Estimated by a model fitted to DFT

[ML-r2SCAN+rVV10] body-centered tetragonal In(101)/monoclinic BaBiO3(10-1) interface (remark: this method failed a lab check: work of separation): ideal work of separation (W_sep) = 1.6 J/m²
[ML-r2SCAN+rVV10] cubic YMg(100)/rhombohedral SrCN2(01-12) interface (remark: this method failed a lab check: work of separation): ideal work of separation (W_sep) = 1.07 J/m²
[ML-r2SCAN+rVV10] fcc Au(100)/orthorhombic CuSbS2(001) interface (remark: this method failed a lab check: work of separation): ideal work of separation (W_sep) = 1.16 J/m²
[ML-r2SCAN+rVV10] cubic RhSi(110)/monoclinic Nb2Se(100) interface: ideal work of separation (W_sep) = 2.04 J/m²